Wherever a method is named below, the value is a machine-learned estimate of what it would give, not a calculation or measurement. Some random noise has been added.

The entry for interstitial Nb next to interstitial Zr in HfO2 (Pca21) records the ML-estimated hybrid DFT (HSE06) binding energy (positive if they attract) (between neutral defects) as 1.0 eV.
With exchange and correlation described by ML-estimated hybrid DFT (HSE06), the E_b for neutral defects (energy released on pairing) for Bi on As's site next to S on As's site in zinc-blende GaAs (F-43m) is -0.12 eV.
With exchange and correlation described by ML-estimated hybrid DFT (HSE06), the binding energy (positive if they attract) (between neutral defects) for the As–Au complex (As$_\text{N}$–Au$_\text{i}$) in beta-trisilicon tetranitride is 0.9 eV.
This section concerns Sb on La's site next to Y on La's site in rhombohedral LaAlO3 (R-3c), whose association energy (energy released on pairing) for neutral defects in ML-estimated hybrid DFT (HSE06) is 1.3 eV.
